Values estimated by a neural network for known or invented materials (not first-principles results)

Sc5Pd4In (space group P4/mmm); ML-r2SCAN; estimated energy gap: 0.00 eV
Na2Sc9Zn9In3 (space group Immm); ML-r2SCAN; estimated energy gap: 0.00 eV
YNi₂As₂ (space group #139); ML-r2SCAN; estimated energy gap: 0.00 eV
Sc₂TiNi₂ (space group #71); ML-r2SCAN; estimated energy gap: 0.00 eV